Estimated by a model fitted to DFT

fluorite-type calcium fluoride, lutetium interstitial migration, singly positive; estimated r²SCAN; migration barrier: 1.84 eV
ZnSe (zinc selenide), V_Se-mediated C_Se diffusion, net charge 0; ML-HSE; migration barrier: 2.05 eV
cuprite cuprous oxide, gold interstitial migration, singly negative; surrogate r²SCAN; migration barrier: 0.52 eV
bixbyite scandium oxide, V_O-mediated F_O diffusion, singly positive; ML-predicted HSE; migration barrier: 2.41 eV
ZnO (zinc oxide), titanium interstitial migration, net charge +4; surrogate r²SCAN; migration barrier: 1.44 eV
zircon-type ZrSiO4, V_O-mediated S_O diffusion, net charge 0; ML-estimated r²SCAN; migration barrier: 4.03 eV
WC-type tantalum nitride, V_N-mediated In_N diffusion; ML-r²SCAN; migration barrier: 5.09 eV
MgO in Fm-3m, S migration by the interstitial mechanism, rock-salt, charge -2; ML-r²SCAN; migration barrier: 1.66 eV
InP (indium phosphide), rhenium interstitial migration, singly positive; ML-r²SCAN; migration barrier: 1.11 eV
bcc tantalum, V_Ta-mediated Ga_Ta diffusion; ML-predicted r²SCAN; migration barrier: 0.93 eV
ordered crystalline IGZO, hydrogen interstitial migration, singly negative; ML-estimated r²SCAN; migration barrier: 0.96 eV
Ir (iridium), V_Ir-mediated Au_Ir diffusion; ML-r²SCAN; migration barrier: 2.51 eV
4H-silicon carbide, V_C-mediated Co_C diffusion, net charge 0; estimated r²SCAN; migration barrier: 4.13 eV
Y3Al5O12 in Ia-3d, Sb migration by the interstitial mechanism, garnet, charge +1; ML-estimated r²SCAN; migration barrier: 0.84 eV
wurtzite beryllium oxide, arsenic interstitial migration, singly negative; estimated r²SCAN; migration barrier: 1.29 eV
GaSb (gallium antimonide), V_Ga-mediated Cd_Ga diffusion, doubly positive; ML-estimated r²SCAN; migration barrier: 1.62 eV
α-quartz germanium dioxide, niobium interstitial migration, net charge +5; surrogate r²SCAN; migration barrier: 1.44 eV
bulk 2H-tungsten diselenide, ruthenium interstitial migration, singly positive; surrogate r²SCAN; migration barrier: 1.23 eV
GaP (gallium phosphide), V_P-mediated Te_P diffusion, doubly positive; ML-estimated HSE; migration barrier: 2.93 eV
ordered zinc blende Si0.5Ge0.5, chromium interstitial migration, triply positive; ML-estimated r²SCAN; migration barrier: 1.21 eV
corundum alumina, zinc interstitial migration, net charge 0; surrogate HSE; migration barrier: 1.46 eV
Nb (niobium), V_Nb-mediated Pd_Nb diffusion; ML-r²SCAN; migration barrier: 1.25 eV
GaAs (gallium arsenide), V_Ga-mediated Nb_Ga diffusion, singly negative; ML-predicted r²SCAN; migration barrier: 2.11 eV
ZrO2 in P42/nmc, Ag migration by the interstitial mechanism, tetragonal, charge +1; surrogate HSE; migration barrier: 1.07 eV
diamond-cubic carbon, V_C-mediated Ru_C diffusion, net charge 0; surrogate r²SCAN; migration barrier: 7.95 eV
Ge (germanium), phosphorus interstitial migration, singly positive; surrogate HSE; migration barrier: 0.44 eV
α-quartz silica, carbon interstitial migration, doubly negative; ML-r²SCAN; migration barrier: 1.72 eV
TiN (titanium nitride), V_N-mediated Zr_N diffusion; surrogate r²SCAN; migration barrier: 3.97 eV
zinc blende ZnS, lanthanum interstitial migration, triply positive; estimated r²SCAN; migration barrier: 1.28 eV
rutile titanium dioxide, manganese interstitial migration, singly positive; ML-r²SCAN; migration barrier: 0.93 eV
monoclinic hafnium oxide, iron interstitial migration, doubly positive; surrogate HSE; migration barrier: 3.38 eV
rutile tin dioxide, V_Sn-mediated Mn_Sn diffusion, singly negative; ML-predicted r²SCAN; migration barrier: 3.44 eV